compound & symmetry & case & method & result \\
\hline
Ga1 I1 N2 Sr2 & P21/m & - & ML-DFT-HSE06 & clamped-ion dielectric permittivity ε(∞) 4.55 \\
Ga1 N6 Nb3 & F222 & for T = 300 K & ML-DFT-r2SCAN & isotopically pure lattice thermal conductivity 8.3 W m⁻¹ K⁻¹ \\